Machine-learning estimates, not calculations

{"formula": "cubic Sc₂O₃", "sg": "Ia3̄", "case": "complex of Ti incorporated on the Sc sublattice and a vanadium interstitial", "xc": "ML-estimated hybrid DFT (HSE06)", "complex binding energy for Fermi energy at the conduction band edge (isolated defects minus complex) [eV]": 0.52}
{"formula": "monoclinic HfO₂", "case": "complex of F incorporated on the O sublattice and Fe incorporated on the Hf sublattice", "xc": "ML-hybrid DFT (HSE06)", "remark": "shallow levels aren't counted", "trap level Et − Ev (0/-) [eV]": 2.98}